The following values are all machine-learning estimates of the named functional's results, rather than calculations or measurements. Some random noise has been added.

Applied to the nearest-neighbour pair of a single Al atom replacing Ge and substitutional Se on the Si site in SiGe, ordered as zinc blende (the real alloy is random), surrogate HSE06 gives the pairing energy (isolated neutral defects minus neutral pair, positive if bound) as 2.12 eV.
The table lists the surrogate HSE06 complex binding energy (sum of the two neutral formation energies minus that of the neutral pair) for SiGe (F-43m) containing substitutional Fe on the Si site and one S atom in an interstitial position as nearest neighbours as 1.59 eV.
In the surrogate HSE06 description of the complex formed when one Cr atom in an interstitial position joins a dopant-vacancy complex of composition Zn4V in Ge (Fd-3m), the interstitial detachment energy (cost of moving the added interstitial far from the cluster, all species neutral) is about 2.2 eV.
Result for germanium with an interstitial S atom sitting right next to Ru at an interstitial site, surrogate HSE06 level, pair binding energy (neutral charge states, negative if unbound): 1.55 eV.
The predicted capture energy (drop in energy on adding one neutral interstitial to the neutral cluster) for Mn at an interstitial site added to a monovacancy with four Ga substituted in its first shell in Ge (Fd-3m), using surrogate HSE06, is 2.4 eV.
The surrogate HSE06 defect-pair binding energy for As occupying one Ge site paired with the Ag interstitial at nearest-neighbour distance in Ge (Fd-3m) (remark: all defects neutral) is 0.2 eV.
In the case of the complex formed when a single Cu interstitial joins a vacancy with one Zn on neighbouring lattice sites in germanium, the capture energy (drop in energy on adding one neutral interstitial to the neutral cluster) from surrogate HSE06 is 3.11 eV.
In the case of a cluster of one Ge and one In substituted next to a vacancy in silicon (remark: all defects neutral), the cumulative binding energy from surrogate HSE06 is 2.7 eV.
